Estimates, from a fitted model

If I recall correctly, Sr1.99Ca0.01ZnO2Cl2 has an ML-estimated E_g of 4.03 eV.